Compound & Space group & Case & Functional & IP [eV] \\
\hline
W$_{2}$MoSe$_{2}$S$_{4}$ & No. 187 & (0001) slab, from the bulk band edges & ML-DFT-HSE06 & 5.45 \\
Zn2Si3O8 & C2/m & (110) surface, from the bulk band edges & ML-DFT-HSE06 & 8.65 \\